Compound	Space group	Theory	Largest longitudinal g [mV m/N]
rhombohedral CdGa2As2O7	R32	ML-r2SCAN meta-GGA	20
triclinic Be2MnSbO6	P1	ML-r²SCAN+U and HSE06	26
Na4MnNiTe4	R3	ML-r2SCAN meta-GGA	110
monoclinic RaNiFeF7	P2_1	ML-r²SCAN+U and HSE06	31
cubic AgY5S8	F-43m	ML-r2SCAN meta-GGA	16
tetragonal FeSc(SbO4)2	I-4m2	ML-r²SCAN+U and HSE06	7
tetragonal FeLa2Se4	P-42m	ML-r²SCAN and PBEsol+U	38
trigonal SrGaSb	P3m1	ML-r²SCAN+rVV10 and r²SCAN	89
Zr3Ni3Sb4	I-43d	ML-r2SCAN meta-GGA	27
orthorhombic La3AlSe6	Cmc2_1	ML-r²SCAN+rVV10 and r²SCAN	12
MgSc2O4	R3m	ML-r2SCAN meta-GGA	11
monoclinic Zr13As2N6O22	C2	ML-r2SCAN meta-GGA	34
PbLa2S4	I-42d	ML-r²SCAN+rVV10 and PBEsol+U	38
tetragonal PbIn2S4	P-42m	ML-r²SCAN+rVV10 and r²SCAN	85
Ag6NbVSe8	P-4m2	ML-r²SCAN+rVV10 and r²SCAN	135
tetragonal SrYInO4	I4mm	ML-r2SCAN meta-GGA	35
Ba7Cl2F12	P-6	ML-r2SCAN meta-GGA	51
rhombohedral ordered SnS0.75Se0.25	R3m	ML-r²SCAN+rVV10 and r²SCAN	143
rhombohedral ordered Mg0.5Zn0.5S	R3m	ML-r²SCAN+rVV10 and r²SCAN	60
Rb8Zn8Te7S	P6322	ML-r²SCAN+rVV10 and r²SCAN	18
monoclinic Mg2VO3(SbO4)	Cm	ML-r2SCAN meta-GGA	121
tetragonal Na2BaGeO4	I-42m	ML-r2SCAN meta-GGA	150
monoclinic AsC5	Cm	ML-r²SCAN+rVV10 and r²SCAN	75
trigonal BaSr5Hf2CuO11	P321	ML-r2SCAN meta-GGA	10